Surrogate-model predictions

Hf5Ge3(10-11) (P63/mcm)/Ti2InN(10-10) (P63/mmc) junction | estimated r²SCAN+rVV10 | ideal work of separation: 2.01 J/m2
P4/mmm FeNi(101) on P-3m1 Ho2O2Se(0001) | estimated r²SCAN+rVV10 (remark: this method failed a lab check: work of separation) | ideal work of separation: 1.7 J/m2
MnPd(101) (P4/mmm)/BaNb4O6(001) (P4/mmm) junction | estimated r²SCAN+rVV10 | ideal work of separation: 1.58 J/m2
TmAu(111) (Pm-3m)/W(111) (Im-3m) junction | estimated r²SCAN+rVV10 | ideal work of separation: 3.39 J/m2